Estimates for ideal, clean interfaces

| Compound | Method | Remark | Result |
|---|---|---|---|
| Im-3m Na(100) on Pm-3m Ti3AlC(100) | ML-estimated r²SCAN+rVV10 | - | work of interfacial separation 0.9 J m-2 |
| Ce(111)/GeO2(110) (rutile structure) | ML-estimated r²SCAN+rVV10 | this method failed a lab check: a work of adhesion's change between two substrates | work of separation (WoS) 2.6 J m-2 |
| Pnma TiSi(110) on Pm-3m YZn(100) | ML-estimated r²SCAN+rVV10 | - | work of interfacial separation 2.8 J m-2 |
| TaN(11-20) (P-6m2)/ZnWO4(010) (P2/c) stack | ML-estimated r²SCAN+rVV10 | this method failed a lab check: work of separation | work of interfacial separation 2.4 J m-2 |
| P-6m2 LiPd(10-10) on Pm-3m SrTl(111) | ML-estimated r²SCAN+rVV10 | - | work of interfacial separation 2.1 J m-2 |
| MoO2(100) (P42/mnm)/Al2O3(11-23) (R-3c) stack | ML-estimated r²SCAN+rVV10 | this method failed a lab check: work of separation | work of interfacial separation 1.7 J m-2 |
| Co2MnGe(110) (Fm-3m)/Ir(110) (Fm-3m) stack | ML-estimated r²SCAN+rVV10 | - | work of interfacial separation 5.1 J m-2 |
| P21/c TaON(100) on Pca21 ZrO2(100) | ML-estimated r²SCAN+rVV10 | - | work of interfacial separation 3 J m-2 |
| LiTl(100) (Pm-3m)/ZnAl2S4(110) (Fd-3m) stack | ML-estimated r²SCAN+rVV10 | this method failed a lab check: work of separation | work of interfacial separation 1 J m-2 |
| ZrW2(110) (Fd-3m)/Hf5Ge3(10-10) (P63/mcm) stack | ML-estimated r²SCAN+rVV10 | - | work of interfacial separation 5.9 J m-2 |
| AlSb(100) (F-43m)/CuInTe2(001) (I-42d) stack | ML-estimated r²SCAN+rVV10 | - | work of interfacial separation 1.9 J m-2 |
| Nb5Si3(100) (I4/mcm)/Pd4Se(001) (P-421c) stack | ML-estimated r²SCAN+rVV10 | - | work of interfacial separation 4.8 J m-2 |
| RuB2(001) (Pmmn)/BaMoO4(101) (I41/a) stack | ML-estimated r²SCAN+rVV10 | this method failed a lab check: work of separation | work of interfacial separation 1.3 J m-2 |
| I4/m Ti5Te4(110) on P6/mmm NbB2(10-11) | ML-estimated r²SCAN+rVV10 | - | work of interfacial separation 1.3 J m-2 |
| ZrGe2(010) (Cmcm)/ZnAs2(100) (P21/c) stack | ML-estimated r²SCAN+rVV10 | this method failed a lab check: work of separation | work of interfacial separation 1.4 J m-2 |
| Zr5Si3(10-10) (P63/mcm)/NdGaO3(001) (Pnma) stack | ML-estimated r²SCAN+rVV10 | this method failed a lab check: work of separation | work of interfacial separation 3.1 J m-2 |
| NdMg2(100) (Fd-3m)/Ti8C5(01-12) (R-3m) stack | ML-estimated r²SCAN+rVV10 | - | work of interfacial separation 2.3 J m-2 |
| Ti5Se4(100) (I4/m)/SrPd5(0001) (P6/mmm) stack | ML-estimated r²SCAN+rVV10 | - | work of interfacial separation 2 J m-2 |
| Ni(111)/Sb2O3(100) (valentinite structure) | ML-estimated r²SCAN+rVV10 | this method failed a lab check: a work of adhesion's change between two substrates | work of separation (WoS) 0.8 J m-2 |
| LaPd3(110) (Pm-3m)/TbTe(100) (Fm-3m) stack | ML-estimated r²SCAN+rVV10 | - | work of interfacial separation 1.9 J m-2 |
| ZnIn2Se4(100) (I-4)/ScF3(100) (Pm-3m) stack | ML-estimated r²SCAN+rVV10 | - | work of interfacial separation 0.8 J m-2 |
| Fm-3m Au(100) on Cmcm InVO4(010) | ML-estimated r²SCAN+rVV10 | this method failed a lab check: work of separation | work of interfacial separation 0.7 J m-2 |
| Pt3Sn(111)/PbF2(111) (fluorite structure) | ML-estimated r²SCAN+rVV10 | this method failed a lab check: a work of adhesion's change between two substrates | work of separation (WoS) 0.7 J m-2 |
| Cu3Au(100) (Pm-3m)/TiH2(112) (I4/mmm) stack | ML-estimated r²SCAN+rVV10 | - | work of interfacial separation 2.3 J m-2 |
| NbGa3(101) (I4/mmm)/AgGaTe2(110) (I-42d) stack | ML-estimated r²SCAN+rVV10 | this method failed a lab check: work of separation | work of interfacial separation 1.5 J m-2 |
| P63/mmc Sr(10-10) on P6/mmm LaCu2(0001) | ML-estimated r²SCAN+rVV10 | - | work of interfacial separation 2.2 J m-2 |
| GaO2H(100) (Pnma)/SiC(110) (F-43m) stack | ML-estimated r²SCAN+rVV10 | - | work of interfacial separation 4 J m-2 |
| ZrPtGe(001) (Pnma)/Nb3B2(100) (P4/mbm) stack | ML-estimated r²SCAN+rVV10 | - | work of interfacial separation 3.6 J m-2 |
| Ta(100) (Im-3m)/Zr9S2(001) (I41/amd) stack | ML-estimated r²SCAN+rVV10 | - | work of interfacial separation 3.9 J m-2 |
| Co(111) (Fm-3m)/RuP2(101) (Pnnm) stack | ML-estimated r²SCAN+rVV10 | this method failed a lab check: work of separation | work of interfacial separation 3.4 J m-2 |
| Ti(10-10) (P63/mmc)/Mo5Si3(100) (I4/mcm) stack | ML-estimated r²SCAN+rVV10 | - | work of interfacial separation 4.7 J m-2 |
| I-42m V3S(100) on P4/nmm BiOI(001) | ML-estimated r²SCAN+rVV10 | this method failed a lab check: work of separation | work of interfacial separation 0.9 J m-2 |